Surrogate-model predictions

compound & theory & remark & work of separation W$_{sep}$ [J/m^2] \\
\hline
P4/mmm TiAl(101)/Pm$\bar{3}$m NiAl(110) stack & estimated r2SCAN+rVV10 & - & 3.33 \\
Fm$\bar{3}$m NaBr(100)/R$\bar{3}$m Ba$_3$V$_2$O$_8$(0001) stack & estimated r2SCAN+rVV10 & - & 0.33 \\
Pm-3n V3Si(111) on C2/c LaNbO4(010) & estimated r2SCAN+rVV10 & this method failed a lab check: work of separation & 1.68 \\
I4/mcm Fe$_2$B(211)/Pm$\bar{3}$m LaPb$_3$(110) stack & estimated r2SCAN+rVV10 & - & 1.98 \\
P6$_3$/m Nb$_3$Se$_4$(10$\bar{1}$0)/Pnma NiSi(001) stack & estimated r2SCAN+rVV10 & - & 1.9 \\
Pnma Nb$_2$C(100)/P6$_3$/mmc BaAgSb(10$\bar{1}$2) stack & estimated r2SCAN+rVV10 & this method failed a lab check: work of separation & 1.96 \\
P3$_1$21 GaAsO$_4$(01$\bar{1}$2)/R$\bar{3}$c GaF$_3$(10$\bar{1}$4) stack & estimated r2SCAN+rVV10 & - & 1.16 \\
F$\bar{4}$3m GaP(111)B/Fm$\bar{3}$m K$_2$O(111) stack & estimated r2SCAN+rVV10 & - & 1.45 \\
P6$_3$/mmc MoS$_2$(0001)/P$\bar{3}$m1 SrMg$_2$As$_2$(0001) stack & estimated r2SCAN+rVV10 & - & 0.43 \\
Fd$\bar{3}$m Ge(110)/F$\bar{4}$3m InP(100) stack & estimated r2SCAN+rVV10 & - & 1.92 \\
Im$\bar{3}$m Mo(110)/Fd$\bar{3}$m YNi$_2$(110) stack & estimated r2SCAN+rVV10 & - & 4.29 \\
P63/mmc K3Sb(10-10) on Fm-3m Na2S(111) & estimated r2SCAN+rVV10 & - & 0.23 \\
Ca(111)–LiGaO$_2$(010) (β-NaFeO2 type) interface & estimated r2SCAN+rVV10 & this method failed a lab check: a work of adhesion's change between two substrates & 2.51 \\
I4/mmm Ba$_4$Sb$_2$O(001)/I4$_1$/a SrMoO$_4$(001) stack & estimated r2SCAN+rVV10 & - & 0.68 \\
Fm$\bar{3}$m Mg$_2$Si(111)/R$\bar{3}$c Ga$_2$O$_3$(0001) stack & estimated r2SCAN+rVV10 & - & 1.84 \\
Pm-3m CoGa(110) on P63/mmc Cr2AlC(0001) & estimated r2SCAN+rVV10 & - & 4.61 \\
Fd$\bar{3}$m LiGa(110)/I$\bar{4}$2d AgAlTe$_2$(110) stack & estimated r2SCAN+rVV10 & this method failed a lab check: work of separation & 0.99 \\
Pnma Ir3Si4(100) on Cmcm SnSe(010) & estimated r2SCAN+rVV10 & this method failed a lab check: work of separation & 1.02 \\
Pm$\bar{3}$m NbIr$_3$(110)/P6$_3$/mmc Hf(10$\bar{1}$1) stack & estimated r2SCAN+rVV10 & - & 6.19 \\
P4/mmm CuAu(001)/P$\bar{3}$m1 Ta$_2$C(01$\bar{1}$1) stack & estimated r2SCAN+rVV10 & - & 3.75 \\
I4/mmm MoSi$_2$(110)/Fm$\bar{3}$m Cu(111) stack & estimated r2SCAN+rVV10 & - & 3.58 \\
Pm-3n Mo3Si(111) on P63/mmc Re(0001) & estimated r2SCAN+rVV10 & - & 4.74 \\
Fm-3m YH2(110) on Fm-3m SrF2(110) & estimated r2SCAN+rVV10 & this method failed a lab check: work of separation & 0.85 \\
P6$_3$mc BeO(11$\bar{2}$0)/R$\bar{3}$c TeO$_3$(10$\bar{1}$1) stack & estimated r2SCAN+rVV10 & - & 1.14 \\
Pnma MoGe2(001) on F-43m SiC(110) & estimated r2SCAN+rVV10 & this method failed a lab check: work of separation & 3.08 \\
Ca(001)–Ti-terminated PbTiO$_3$(100) (tetragonal perovskite type) interface & estimated r2SCAN+rVV10 & this method failed a lab check: a work of adhesion's change between two substrates & 2.61 \\
Fd-3m MgAl2O4(110) on F-43m NbFeSb(110) & estimated r2SCAN+rVV10 & - & 2.04 \\
Im$\bar{3}$m W(100)/Cmcm Nb$_2$B$_3$(111) stack & estimated r2SCAN+rVV10 & - & 5.16 \\
P63/mmc Ta3AlC2(0001) on R-3m NaTmS2(0001) & estimated r2SCAN+rVV10 & this method failed a lab check: work of separation & 1.33 \\
Fm-3m TiN(100) on Fm-3m BaO(100) & estimated r2SCAN+rVV10 & this method failed a lab check: work of separation & 0.8 \\
Pm$\bar{3}$m FeNi$_3$(100)/P$\bar{3}$m1 BaMg$_2$Bi$_2$(0001) stack & estimated r2SCAN+rVV10 & this method failed a lab check: work of separation & 1.84 \\
Fm-3m MgSe(100) on Pa-3 SrN2O6(100) & estimated r2SCAN+rVV10 & - & 0.37 \\